{"compound": "K10Ba6Hg4O15", "space_group": "Pmm2", "method": "ML-r2SCAN", "remark": "without LO-TO splitting", "highest phonon wavenumber at q = 0 (without LO–TO splitting) [cm-1]": 550}